a CaHf electrode on amorphous HfSiO₄ was studied in ML-r²SCAN (remark: a learned potential made the glass), where its unrelaxed W_ad equals 2.6 J m⁻². a CaSb electrode on amorphous HfO₂, interfacial oxygen 2 nm⁻² was studied in ML-r²SCAN (remark: a learned potential made the glass), where its unrelaxed W_ad equals 2.7 J m⁻². a Ti₃Tc electrode on amorphous ZrO₂ was studied in ML-r²SCAN (remark: a learned potential made the glass), where its unrelaxed W_ad equals 4.2 J m⁻². crystalline MoZr on amorphous ZrO2 with 4.5 O/nm² between them was studied in ML-r²SCAN (remark: a learned potential made the glass), where its unrelaxed W_ad equals 3.8 J m⁻². a crystalline MoZr electrode on amorphous HfO₂ was studied in ML-r²SCAN (remark: a learned potential made the glass), where its unrelaxed W_ad equals 3.5 J m⁻². Within ML-r²SCAN, a GaPt electrode on amorphous ZrO₂, interfacial oxygen 4.5 nm⁻² (remark: a learned potential made the glass) is found to have an unrelaxed W_ad of 3.1 J m⁻². a PtRu electrode on amorphous ZrO₂, interfacial oxygen 2 nm⁻² was studied in ML-r²SCAN (remark: a learned potential made the glass), where its unrelaxed W_ad equals 2.2 J m⁻². Within ML-r²SCAN, a crystalline ZnTiN₂ electrode on amorphous HfO₂ (remark: a learned potential made the glass) is found to have an unrelaxed W_ad of 2.4 J m⁻².